## SrCa$_3$Ti$_6$V$_3$Te$_{16}$ [#2]
ML-r2SCAN and HSE06 results
static permittivity: 21